Estimates, from a fitted model

For each compound: ML-estimated atomic volume [Å³]; ML-estimated T_m [K]
Rb3Ga2Pt3: 30 973
HoN2: 11.7 1984
GdIn3O6: 13.5 2163
SbH3CS3F6 [P-1, triclinic]: 15.2 334
LiFeCl4: 22 620
As2PH5SN3O3: 12.2 574
Rb4Ti3Te9: 35 999
NaC6N4 [P2/c, monoclinic]: 15.3 445